Properties predicted by machine learning (not first-principles results).

Crystal & Method & Valence offset (film less substrate) [eV] \\
\hline
orthorhombic Y$_3$TaO$_7$ (010)/cubic Mg$_3$NF$_3$ (100) heterojunction & ML-r2SCAN+rVV10 with HSE06 band edges & -0.35 \\
tetragonal Bi$_2$O$_2$Te (112)/tetragonal Ba$_2$ZrO$_4$ (001) heterojunction & ML-r2SCAN+rVV10 with HSE06 band edges & 2.15 \\
Immm Sr2PdO3(001) on I222 Ag2BaSnSe4(010) & ML-r2SCAN+rVV10 with HSE06 band edges & -0.22 \\
C2/m ZnV2O6(001) on Pna21 ZnGeN2(100) & ML-r2SCAN+rVV10 with HSE06 band edges & -1.34 \\
L-Mg$_2$NF (001)/orthorhombic Si$_2$CN$_4$ (100) heterojunction & ML-r2SCAN+rVV10 with HSE06 band edges & 0.82 \\
orthorhombic ZnAs (100)/rhombohedral MnTiO$_3$ (0001) heterojunction & ML-r2SCAN+rVV10 with HSE06 band edges & 1.03 \\
cubic GaN (110)/hexagonal InN (11$\bar{2}$0) heterojunction & ML-r2SCAN+rVV10 with HSE06 band edges & -0.40 \\
tetragonal AlInP$_2$ (100) [zincblende (110)]/rhombohedral Ca$_2$Pt$_3$O$_8$ (0001) heterojunction & ML-r2SCAN+rVV10 with HSE06 band edges & 0.16 \\
orthorhombic Ca$_3$GeO (001)/cubic In$_2$O$_3$ (100) heterojunction & ML-r2SCAN+rVV10 with HSE06 band edges & 3.66 \\
R-3m NaRhO2(0001) on I-42m Cu2HgGeS4(001) & ML-r2SCAN+rVV10 with HSE06 band edges & -0.18 \\
monoclinic HfO$_2$ (11$\bar{1}$)/tetragonal CuInSe$_2$ (110) heterojunction, coincidence cell 2 & ML-r2SCAN+rVV10 with HSE06 band edges & -2.77 \\
P63mc GaN(10-10) on Cmcm Ta3N5(110) & ML-r2SCAN+rVV10 with HSE06 band edges & -0.15 \\